A fitted model's guesses for materials that may not exist.

formula; symmetry; case; functional; result
Hf4CRh2; I41md; -; ML-r2SCAN; universal anisotropy index 0.5
YbF4; Cmmm; -; ML-r2SCAN+rVV10 shifted to the HSE06 gap; onset of direct absorption at 10 per μm 3.3 eV
Nd2Tl3In3P16O52; C2; T/K = 300; ML-r2SCAN; lattice thermal diffusivity 0.5 mm²/s
Ti5In2Sb; R3; -; ML-r2SCAN+rVV10; longitudinal sound speed 5.2 km/s
PrAl3Te6; P21/m; -; ML-r2SCAN; hole polaron binding 18 meV
TaCuWO6; Pnma; -; ML-r2SCAN with spin–orbit coupling; conduction spin splitting coefficient α 0.000 eV Å
Ag2BeSnSe4; I-42m; -; ML-r2SCAN; largest shear thickness coupling k2 1 %
Mg3Cu4In2; C2/m; -; ML-r2SCAN; resistivity times mean free path 14 ×10⁻¹⁶ Ω m²